Machine-learning estimates, not calculations

compound, symmetry, case, theory, association energy for Cr_Si′ + V_C′ ⇌ (Cr_Si-V_C)′′ (energy cost of separating the pair) [eV]
4H-SiC, "P6₃mc, No. 186", complex of a chromium dopant on a silicon site and a carbon vacancy (Cr_Si–V_C), ML-HSE06, 3.06